Surrogate-model predictions

Formula & Method & Remark & Result \\
\hline
hexagonal holmium (0001)/monoclinic strontium dialuminate (100) junction & ML-estimated r2SCAN+rVV10 & this method failed a lab check: work of separation & ideal work of separation (W_sep) 1.7 J/m^2 \\
face-centered cubic gold (110)/hexagonal Hf₅Al₃N (10-10) junction & ML-estimated r2SCAN+rVV10 & - & ideal work of separation (W_sep) 3.6 J/m^2 \\
cubic ScPt₃ (100)/cubic calcium (100) junction & ML-estimated r2SCAN+rVV10 & - & ideal work of separation (W_sep) 3.4 J/m^2 \\
platinum (001)/tin dioxide (101) (rutile type) interface & ML-estimated r2SCAN+rVV10 & this method failed a lab check: a work of adhesion's change between two substrates & separation work 2.1 J/m^2 \\
P21/c Ba2Bi2O5(100) on I-42d CdGeAs2(100) & ML-estimated r2SCAN+rVV10 & - & ideal work of separation (W_sep) 0.8 J/m^2 \\
calcium (111)/Si-terminated pentatungsten trisilicide (110) (W5Si3 type) interface & ML-estimated r2SCAN+rVV10 & this method has passed no lab check, and failed one on pairs that react & separation work 2.2 J/m^2 \\
trigonal magnesium antimonide (0001)/α-B₆O (0001) junction & ML-estimated r2SCAN+rVV10 & - & ideal work of separation (W_sep) 1.5 J/m^2 \\
trigonal Ge₂As₂Te₅ (0001)/orthorhombic Cd₂GeAs₄ (100) junction & ML-estimated r2SCAN+rVV10 & - & ideal work of separation (W_sep) 0.5 J/m^2 \\